Properties predicted by machine learning

When triclinic ThSe (thorium monoselenide) (P1, No. 1) is calculated with ML-r²SCAN, the imaginary part of the interband dielectric function at 3 eV is 4.80.